Task: estimate the ML-HSE06+SOC result for an In0.75Al0.25P/GaP0.5625Sb0.4375 heterostructure on Ge(110) (remark: this method failed a lab check).
Answer: Ec(GaP0.5625Sb0.4375) - Ec(In0.75Al0.25P) 0.09 eV

Q: What does ML-HSE06+SOC give for an In0.8125Ga0.1875As0.5625P0.4375/Al0.625Ga0.375As0.125Sb0.875 heterostructure on InP(001) (remark: this method failed a lab check)?
A: The Ec(Al0.625Ga0.375As0.125Sb0.875) - Ec(In0.8125Ga0.1875As0.5625P0.4375) is 0.85 eV.

Task: estimate the ML-HSE06+SOC result for a cadmium selenide/gallium antimonide heterostructure on ZnTe(001) (remark: this method failed a lab check).
Answer: Ec(GaSb) - Ec(CdSe) 0.71 eV

Task: estimate the ML-HSE06+SOC result for an indium arsenide/InP0.8125Sb0.1875 heterostructure on InP(001) (remark: this method failed a lab check).
Answer: Ec(InP0.8125Sb0.1875) - Ec(InAs) 0.40 eV

Q: What does ML-HSE06+SOC give for an In0.6875Ga0.3125As/Al0.5Ga0.5As0.3125Sb0.6875 heterostructure on InP(001) (remark: this method failed a lab check)?
A: The Ec(Al0.5Ga0.5As0.3125Sb0.6875) - Ec(In0.6875Ga0.3125As) is 1.12 eV.

Q: What does ML-HSE06+SOC give for a Hg0.5Cd0.5Te/In0.75Al0.25As heterostructure on In0.625Ga0.375Sb(001) (remark: this method failed a lab check)?
A: The Ec(In0.75Al0.25As) - Ec(Hg0.5Cd0.5Te) is -0.26 eV.

Task: estimate the ML-HSE06+SOC result for an In0.875Ga0.125P/ZnS0.4375Te0.5625 heterostructure on ZnSe(001) (remark: this method failed a lab check).
Answer: Ec(ZnS0.4375Te0.5625) - Ec(In0.875Ga0.125P) 0.65 eV

Q: What does ML-HSE06+SOC give for a Ge0.96875Sn0.03125/ZnSe0.9375Te0.0625 heterostructure on InP(110) (remark: this method failed a lab check)?
A: The Ec(ZnSe0.9375Te0.0625) - Ec(Ge0.96875Sn0.03125) is 0.40 eV.